Estimates, from a fitted model

# ML-estimated shear modulus [GPa]; ML-estimated volume per atom [Å³]; ML-estimated characteristic Debye temperature [K]; ML-estimated formation enthalpy [eV per atom]; ML-estimated T_m [K]
ErCuPd = 30.5, 17.92, 220, -0.63, 1292
Mo0.9Re0.1O2 = 97, 10.99, 561, -2.0, 1773
Ba0.42Ni4Sn4.76Sb7.24 = 43.6, 23.0, 269, -0.25, 1016
MoCuV = 79, 13.77, 401, -0.01, 1615
Na6Zn5SiGe3 = 19.0, 22.0, 276, -0.18, 877
BaNdAgS3 = 28.7, 25.1, 249, -1.9, 1547
Ca0.3Rh0.7 [Fm-3m] = 56, 17.64, 308, -0.35, 1731
Fe2SeSn0.87Sb0.13 = 30.9, 17.52, 241, -0.22, 1147